ML estimates for materials that may not exist (not first-principles results):

In₄GeTeRh₂Au₃ [Fmm2, #42] by ML-r2SCAN => formation energy per atom -0.30 eV/atom